Surrogate-model predictions

## lithiophosphate-type Li3PO4(010) with a Pt(111) overlayer
ML-estimated r2SCAN+rVV10 results
remark: this method failed a lab check: a work of adhesion's change between two substrates
separation work: 0.8 J m⁻²

## LaNi2(100)/K2Se3(010) interface
ML-estimated r2SCAN+rVV10 results
remark: this method failed a lab check: work of separation
ideal work of separation (W_sep): 2.5 J m⁻²